| Crystal | Symmetry | Case | Method | Remark | Result |
|---|---|---|---|---|---|
| SiS$_2$ | #122 | arsenic-for-silicon substitution | ML-HSE06 | further charges may be stable | E(0/-1) - E$_{VBM}$ 2.24 eV |
| Ba$_3$ZnNb$_2$S$_9$ | #12 | - | ML-r2SCAN and HSE06 | - | static k value 44.4 |
| glassy Nb$_{0.73}$La$_{0.27}$O$_{2.23}$ | - | - | ML-r2SCAN | a learned potential made the glass | static relative permittivity ε$_r$ 22.9 |
| Sr$_3$In$_8$Sn$_3$ | #71 | - | ML-r2SCAN+rVV10 | - | ω$_p$ 4.05 eV |